These calculated values have been blurred a little, so none is exact.

This section concerns Va$_{Ta}$-mediated In$_{Ta}$ diffusion in bcc Ta (Im$\bar{3}$m), whose 3D migration barrier in approximate r2SCAN meta-GGA is 0.63 eV.
When a substitutional N impurity (As or P site) at the In$_{0.5}$Ga$_{0.5}$As/InP(001) interface (at a coverage of 0.72 × 10¹⁴ atoms cm⁻²) is treated with approximate r2SCAN meta-GGA, the impurity segregation energy (interface minus bulk In$_{0.5}$Ga$_{0.5}$As) is -0.07 eV.
The approximate r2SCAN meta-GGA prediction for the ΔG$_{seg}$ at grain boundaries of Os in Au at 900 K is 0.1 eV.
Next is a pair made of substitutional Sr on the Hf site and a Li interstitial defect (Sr$_{Hf}$–Li$_{i}$) in baddeleyite-type HfO$_{2}$ (remark: the host may rearrange around Sr_Hf–Li_i(+2); a lower state of Sr_Hf–Li_i(+2) may be missing; the host may rearrange around Sr_Hf–Li_i(+1)), where approximate HSE06 hybrid DFT puts the (2+/1+) double donor level above the valence band at about 0.03 eV.
In the approximate HSE06 with spin–orbit coupling description of the B-for-Si substitution in layer 1 of a-Ti$_{0.50}$Si$_{0.50}$/Si interface sample 13 (site 4, NN: 3 Ti + 3 Si), the ΔSBH for electrons is 0.1 eV.
